Output of a DFT surrogate (not simulated directly)

1. 3C-SiC channel with an a-AlNbO4 dielectric: ML-r2SCAN with hybrid band edges (remark: a learned potential made the glass; this method failed a lab check) electron barrier 1.13 eV
2. 4H-SiC channel with an a-Mg0.9Ta0.1O0.7N0.3 dielectric: ML-r2SCAN with hybrid band edges (remark: a learned potential made the glass; this method failed a lab check) electron barrier -0.62 eV
3. amorphous Dy0.7Tb0.3O1.5 on In2AsP: ML-r2SCAN with hybrid band edges (remark: a learned potential made the glass; this method failed a lab check; 4f levels left out) electron barrier 2.61 eV
4. InSb channel with an a-Be0.9Hf0.1O1.1 dielectric: ML-r2SCAN with hybrid band edges (remark: a learned potential made the glass; this method failed a lab check) electron barrier 4.28 eV